Values estimated by a neural network for materials that may not exist (not calculations).

GaY₃Ag₄ (space group #6)
functional: ML-r2SCAN
universal anisotropy index: 1.4

MgZr₆Bi (space group #38)
functional: ML-r2SCAN
universal anisotropy index: 0.9

Sr₂MnGaS₅ (space group #1)
functional: ML-r2SCAN
universal anisotropy index: 0.6

La₃CBr₅ (space group #2)
functional: ML-r²SCAN+rVV10
universal anisotropy index: 1.4

LaYSi (space group #129)
functional: ML-r2SCAN
universal anisotropy index: 0.3

BaRh2Ga9 (space group P6/mmm)
functional: ML-r2SCAN
universal anisotropy index: 0.18

KAg₄Se₃ (space group #123)
functional: ML-r2SCAN
universal anisotropy index: 0.6

Na7La7Ge11Te3Se32 (space group C2/m)
functional: ML-r²SCAN+rVV10
universal anisotropy index: 0.8

Y₂PdCd₃ (space group #25)
functional: ML-r2SCAN
universal anisotropy index: 0.4

Tm2Pd2Al (space group P4/mbm)
functional: ML-r2SCAN
universal anisotropy index: 0.4

Mn₆Fe₉Si₃B₂N₄₅ (space group #194)
functional: ML-r2SCAN
universal anisotropy index: 0.8

Cu14Tc2Ni40IrRh7 (space group R3m)
functional: ML-r2SCAN
universal anisotropy index: 0.3